According to ML-r²SCAN, TmInGe in Pnma has a Debye temperature (Θ<sub>D</sub>) of 219 K.

At the ML-r²SCAN level, Mg<sub>4</sub>Sc<sub>3</sub>Sn in R-3m, no. 166 shows a Debye temperature (Θ<sub>D</sub>) of 359 K.

According to ML-r²SCAN, Sc4PtZnGa2 in R-3m has a Debye temperature (Θ<sub>D</sub>) of 342 K.

According to ML-r²SCAN, Sr<sub>2</sub>La<sub>3</sub>CuZn<sub>2</sub> in P3m1, no. 156 has a Debye temperature (Θ<sub>D</sub>) of 163 K.